Ag₂CoZn in Fm3̄m, paired Ag-on-Zn and Zn-on-Ag antisites, charge: 0 by ML-r2SCAN -> energy to exchange two nearby atoms -0.09 eV
NaTa3O8 in P21/c, Na and Ta on each other's sites, charge: 0 by ML-r2SCAN -> energy to exchange two nearby atoms 3.11 eV
rubidium orthovanadate in I4̄3m, paired Rb-on-V and V-on-Rb antisites, charge: 0 by ML-r2SCAN -> energy to exchange two nearby atoms 5.55 eV
MnPdTe in Pnma, Pd and Te on each other's sites, charge: 0 by ML-r2SCAN -> energy to exchange two nearby atoms 2.11 eV
skutterudite cobalt triphosphide, paired Co-on-P and P-on-Co antisites, charge: 0 by ML-r2SCAN -> energy to exchange two nearby atoms 5.16 eV
NiO₆RhSn₃ in R3̄c, paired Ni-on-Rh and Rh-on-Ni antisites, charge: 0 by ML-r2SCAN+U -> energy to exchange two nearby atoms 0.83 eV
BaCa2HfBi5 in Imma, Hf and Ba on each other's sites, charge: 0 by ML-r2SCAN+rVV10 -> energy to exchange two nearby atoms 2.39 eV
D011 nickel trialuminide, paired Al-on-Ni and Ni-on-Al antisites, charge: 0 by ML-r2SCAN -> energy to exchange two nearby atoms 2.25 eV
Nb₃Sb in R3̄, paired Sb-on-Nb and Nb-on-Sb antisites, charge: 0 by ML-r2SCAN -> energy to exchange two nearby atoms 2.40 eV
Mg₄O₉Sb₂ in P3̄c1, paired Mg-on-Sb and Sb-on-Mg antisites, charge: 0 by ML-r2SCAN -> energy to exchange two nearby atoms 2.53 eV
B₂O₆S in C222₁, paired S-on-B and B-on-S antisites, charge: 0 by ML-r2SCAN -> energy to exchange two nearby atoms 3.67 eV
AlBiP₂ in I4̄2d, paired Al-on-Bi and Bi-on-Al antisites, charge: 0 by ML-r2SCAN -> energy to exchange two nearby atoms 1.25 eV
C₂Ta₅Zr in C2/m, paired Ta-on-Zr and Zr-on-Ta antisites, charge: 0 by ML-r2SCAN -> energy to exchange two nearby atoms 0.10 eV
C₂Ga₂N₂Nb₁₁ in P6₃/mmc, paired Ga-on-Nb and Nb-on-Ga antisites, charge: 0 by ML-r2SCAN -> energy to exchange two nearby atoms 2.70 eV
Mn₂O₈V₃ in C2/m, paired Mn-on-V and V-on-Mn antisites, charge: 0 by ML-r2SCAN+U -> energy to exchange two nearby atoms 0.42 eV
CdZr2F10 in C2/c, Cd and Zr on each other's sites, charge: 0 by ML-r2SCAN -> energy to exchange two nearby atoms 1.24 eV
Ba2MgAu in R3m, Au and Ba on each other's sites, charge: 0 by ML-r2SCAN -> energy to exchange two nearby atoms 2.37 eV
GeS2 in I-42d, S and Ge on each other's sites, charge: 0 by ML-r2SCAN -> energy to exchange two nearby atoms 5.09 eV
O₇Ra₃Tc₂ in I2₁2₁2₁, paired O-on-Tc and Tc-on-O antisites, charge: 0 by ML-r2SCAN -> energy to exchange two nearby atoms 7.12 eV
BaZnSe2 in R3m, Ba and Zn on each other's sites, charge: 0 by ML-r2SCAN+rVV10 -> energy to exchange two nearby atoms 2.12 eV
Cr₂Fe₂Fr₂KSb₃ in R3m, paired Cr-on-Sb and Sb-on-Cr antisites, charge: 0 by ML-r2SCAN -> energy to exchange two nearby atoms 2.45 eV
Mg₃O₇Sn₂ in Cmc2₁, paired Mg-on-Sn and Sn-on-Mg antisites, charge: 0 by ML-r2SCAN -> energy to exchange two nearby atoms 0.77 eV
CoGeMn₂ in Imm2, paired Co-on-Mn and Mn-on-Co antisites, charge: 0 by ML-r2SCAN -> energy to exchange two nearby atoms 0.12 eV
Bi₂Mo₂O₇ in Pmmn, paired Mo-on-Bi and Bi-on-Mo antisites, charge: 0 by ML-r2SCAN+U -> energy to exchange two nearby atoms 2.93 eV
C₆H₁₅SSb in P1̄, paired Sb-on-H and H-on-Sb antisites, charge: 0 by ML-r2SCAN+rVV10 -> energy to exchange two nearby atoms 2.11 eV
Cu₄Ga₂LiNiTb in P3m1, paired Ni-on-Cu and Cu-on-Ni antisites, charge: 0 by ML-r2SCAN -> energy to exchange two nearby atoms -0.09 eV
Ag₉Ca₂In₃ in C222, paired Ag-on-In and In-on-Ag antisites, charge: 0 by ML-r2SCAN -> energy to exchange two nearby atoms 0.04 eV
BeCaSi in P6₃/mmc, paired Si-on-Be and Be-on-Si antisites, charge: 0 by ML-r2SCAN -> energy to exchange two nearby atoms 1.72 eV
SbSeTi in P2₁3, paired Ti-on-Sb and Sb-on-Ti antisites, charge: 0 by ML-r2SCAN -> energy to exchange two nearby atoms 3.49 eV
MoN₂Zn in P6₃mc, paired Mo-on-Zn and Zn-on-Mo antisites, charge: 0 by ML-r2SCAN -> energy to exchange two nearby atoms 5.39 eV
K₂LiO₄V in P2₁, paired V-on-K and K-on-V antisites, charge: 0 by ML-r2SCAN -> energy to exchange two nearby atoms 5.14 eV
C₆H₆N₂O in P2₁/c, paired C-on-H and H-on-C antisites, charge: 0 by ML-r2SCAN -> energy to exchange two nearby atoms 1.02 eV